According to ML-r2SCAN+rVV10, Hf3Si2(110)/Ir(111) (remark: this method failed a lab check) has an interface separation energy of 5.88 J/m^2.

At the ML-r2SCAN+rVV10 level, PtTe(0001)/HoTe(100) (remark: this method failed a lab check) shows an interface separation energy of 1.05 J/m^2.

According to ML-r2SCAN+rVV10, Pnma YScO3(100) on Pca21 HfO2(110) (remark: this method failed a lab check) has an interface separation energy of 2.50 J/m^2.

According to ML-r2SCAN+rVV10, ScPtSb(110)/Y3TaO7(100) (remark: this method failed a lab check) has an interface separation energy of 1.42 J/m^2.

At the ML-r2SCAN+rVV10 level, Ta3N5(110)/TbVO4(110) (remark: this method failed a lab check) shows an interface separation energy of 1.21 J/m^2.

According to ML-r2SCAN+rVV10, Ti3B4(001)/SrS2(112) (remark: this method failed a lab check) has an interface separation energy of 2.47 J/m^2.

At the ML-r2SCAN+rVV10 level, WSe2(0001)/SrGa4O7(100) (remark: this method failed a lab check) shows an interface separation energy of 0.45 J/m^2.

At the ML-r2SCAN+rVV10 level, Ta4AlC3(0001)/BiCuS2(001) (remark: this method failed a lab check) shows an interface separation energy of 2.95 J/m^2.